Surrogate-model predictions for possibly hypothetical materials (not simulated directly)

We ran ML-PBEsol on YScGe₂ (Amm2, No. 38) and found that its elastic shear modulus is 59 GPa.

We ran ML-r2SCAN+rVV10 on Ta3MoS6 (P63/mcm) and found that its bulk elastic modulus is 121 GPa.

When Al₇Zn₇In₁₀AgTe₅S₂₈ (R3̄m, No. 166) is calculated with ML-r2SCAN+rVV10 (remark: without LO-TO splitting), the top zone-centre optical mode is 481 cm⁻¹.

When SrZr3Pd (Pm-3m) is calculated with ML-r2SCAN, the predicted Eg is 0.00 eV.

When IrGe(101) (Pnma) grown on Ba₃V₂O₈(0001) (R3̄m) is calculated with ML-r2SCAN+rVV10 (remark: this method failed a lab check), the work of separation per unit area is 0.70 J/m².

We ran ML-r2SCAN on the (100) surface plane of ZrW₂N₄ (Pbcn, No. 60) and found that its ionisation energy is 2.46 eV.

When HgZn₂Te₃ (Imm2, No. 44) (at T = 300 K) is calculated with ML-r2SCAN, the isotopically pure lattice thermal conductivity is 2.37 W/(m K).

When Sr3Ta4Pb3O14 (P-4m2) is calculated with ML-r2SCAN, the elastic shear modulus is 71 GPa.

When Ba₁₈Ca₄Eu₆Cu₆O₃₇ (P1, No. 1) is calculated with ML-r2SCAN, the mh is 9.0 m_e.

We ran ML-HSE06 on La₃TaO₇ (Cmcm, No. 63) and found that its predicted Eg is 5.09 eV.

When SrIn₂FeMoF₉ (Aea2, No. 41) is calculated with ML-r2SCAN+rVV10 (remark: without LO-TO splitting), the top zone-centre optical mode is 512 cm⁻¹.

We ran ML-r2SCAN+rVV10 with HSE06 band edges on LaCuO₂(011̄2) (R3̄m) covered by BaSrTi₂O₆(100) (I4mm) [perovskite (110)] and found that its VBO (film relative to the substrate) is -1.24 eV.

When CsK2Sn3Bi2 (R-3m) is calculated with ML-r2SCAN+rVV10, the ΔHf is -0.35 eV/atom.

When Pd as a dilute alloying solute in fcc copper is calculated with ML-r2SCAN, the impurity solution energy relative to its pure element is -0.33 eV.

When Fr₂SeF₆ (I4/m, No. 87) is calculated with ML-r2SCAN, the conduction-band effective mass is 2.44 m_e.

When the In₀.₂₅Ga₀.₇₅As₀.₁₈₇₅Sb₀.₈₁₂₅–In₀.₃₇₅Al₀.₆₂₅As₀.₉₃₇₅P₀.₀₆₂₅ heterointerface, pseudomorphic on InP(001) is calculated with ML-HSE06 with spin–orbit coupling (remark: this method failed a lab check), the VBO (first layer relative to the second layer) is 1.11 eV.